Estimates for ideal, clean interfaces

crystal; method; remark; interfacial work of separation [J/m2]
iridium(001) deposited on Ta-terminated tantalum diboride (0001); ML-predicted r²SCAN+rVV10; this method has passed no lab check, and failed one on pairs that react; 7.18
chromium(110) deposited on zinc blende-type boron nitride (110); ML-predicted r²SCAN+rVV10; this method failed its lab check; 3.18
Pca21 PtGeSe(010) on F-43m TmNiSb(100); ML-predicted r²SCAN+rVV10; -; 1.92
PdCoO2(0001) [R-3m] on top of Ti3Se4(10-10) [P63/m]; ML-predicted r²SCAN+rVV10; -; 2.95
aluminum(111) deposited on PdCoO2(01−12); ML-predicted r²SCAN+rVV10; this method has passed no lab check, and failed one on pairs that react; 2.57
scandium dodecaboride (110) [Fm-3m] on top of cadmium sulfide (110) [F-43m]; ML-predicted r²SCAN+rVV10; this method failed a lab check: work of separation; 1.6
AgMg(110) deposited on graphite-type carbon(0001); ML-predicted r²SCAN+rVV10; this method failed its lab check; 0.36
zinc tungstate (110) [P2/c] on top of strontium tungstate (101) [I41/a]; ML-predicted r²SCAN+rVV10; -; 0.66
P63/mmc Sr(10-10) on P63/mmc Ru(10-11); ML-predicted r²SCAN+rVV10; -; 2.52
cadmium(0001) [P63/mmc] on top of yttrium disilicide (101) [I41/amd]; ML-predicted r²SCAN+rVV10; -; 1.24
niobium phosphide (001) [I41md] on top of copper dialuminide (110) [I4/mcm]; ML-predicted r²SCAN+rVV10; -; 3.74
Ru5Si3(010) [Pbam] on top of molybdenum mononitride (10-11) [P63mc]; ML-predicted r²SCAN+rVV10; -; 3.54
bismuth(01-15) [R-3m] on top of Pt3Ge2(100) [Pnma]; ML-predicted r²SCAN+rVV10; -; 1.77
pentamolybdenum trisilicide (100) [I4/mcm] on top of zinc antimonate (100) [P42/mnm]; ML-predicted r²SCAN+rVV10; this method failed a lab check: work of separation; 3.55
Be(0001) on PtSi(011) (MnP structure); ML-predicted r²SCAN+rVV10; this method has passed no lab check, and failed one on pairs that react; 2.13
Fm-3m NiSi2(110) on I4/mcm Cr5B3(101); ML-predicted r²SCAN+rVV10; -; 3.86